crystal	method	remark	ΔVT [V]
amorphous SiO2/HfO2 with an oxide layer of 75% Ce and 25% Gd	ML-r²SCAN	a learned potential made the glass; this method failed a lab check; the HfO2 is largely crystalline	-0.478
amorphous SiO₂/HfO₂ with a mixed-oxide dipole layer (50% Ge, 50% Nb)	ML-r²SCAN	a learned potential made the glass; this method failed a lab check; the HfO2 is largely crystalline	-0.155
amorphous SiO2/HfO2 with an oxide layer of 50% Na and 50% Lu	ML-r²SCAN	a learned potential made the glass; this method failed a lab check; the HfO2 is largely crystalline	-1.021
amorphous SiO₂/HfO₂ with a mixed-oxide dipole layer (75% Ta, 25% W)	ML-r²SCAN	a learned potential made the glass; this method failed a lab check; the HfO2 is largely crystalline	-0.226
amorphous SiO₂/HfO₂ with a mixed-oxide dipole layer (75% W, 25% Ac)	ML-r²SCAN	a learned potential made the glass; this method failed a lab check; the HfO2 is largely crystalline	-0.352
amorphous SiO₂/HfO₂ with a mixed-oxide dipole layer (75% Lu, 25% In)	ML-r²SCAN	a learned potential made the glass; this method failed a lab check; the HfO2 is largely crystalline	-0.193
amorphous SiO2/HfO2 with an oxide layer of 50% La and 50% Ta	ML-r²SCAN	a learned potential made the glass; this method failed a lab check; the HfO2 is largely crystalline	-0.363
amorphous SiO₂/HfO₂ with a mixed-oxide dipole layer (75% Ra, 25% Nb)	ML-r²SCAN	a learned potential made the glass; this method failed a lab check; the HfO2 is largely crystalline	-0.990